Machine-learning estimates, not calculations

F-43m YNiSb(110) on Pa-3 MgSe2(110) by estimated r2SCAN+rVV10 => work of separation 2.16 J/m²
TiSi2(001) (Fddd)/Na3Sb(0001) interface by estimated r2SCAN+rVV10 (remark: this method failed a lab check: work of separation) => work of separation 0.61 J/m²
WC(11-20)/SrAg5(0001) interface by estimated r2SCAN+rVV10 => work of separation 2.89 J/m²
FeAl6(001)/Mo(100) interface by estimated r2SCAN+rVV10 => work of separation 4.44 J/m²
Tc(0001)/KZnF3(110) interface by estimated r2SCAN+rVV10 (remark: this method failed a lab check: work of separation) => work of separation 0.94 J/m²
ScSi(010)/Li2Te(111) interface by estimated r2SCAN+rVV10 (remark: this method failed a lab check: work of separation) => work of separation 0.91 J/m²
Fd-3m Fe3O4(100) on Pm-3m Ti3InN(100) by estimated r2SCAN+rVV10 => work of separation 4.12 J/m²
I4/mmm Y2BiO2(001) on I4/mmm HfH2(101) by estimated r2SCAN+rVV10 => work of separation 1.71 J/m²
IrGe(011)/SrMg2N2(10-11) interface by estimated r2SCAN+rVV10 (remark: this method failed a lab check: work of separation) => work of separation 1.71 J/m²
Pt(110)/Pt3Ge(112) interface by estimated r2SCAN+rVV10 => work of separation 4.17 J/m²
Y3Ge4(001)/Ir(110) interface by estimated r2SCAN+rVV10 => work of separation 4.24 J/m²
trigonal La2O3(0001)/RbDyS2(0001) interface by estimated r2SCAN+rVV10 => work of separation 0.21 J/m²
Cr3C2(101)/CrO2(100) interface by estimated r2SCAN+rVV10 => work of separation 3.41 J/m²
P-6m2 MoP(10-10) on Pm-3m ThRh3(110) by estimated r2SCAN+rVV10 => work of separation 4.2 J/m²
PbTe(110)/Ca3SnO(110) interface by estimated r2SCAN+rVV10 => work of separation 1.24 J/m²
tetragonal HfO2(101)/SrZn2As2(0001) interface by estimated r2SCAN+rVV10 => work of separation 0.84 J/m²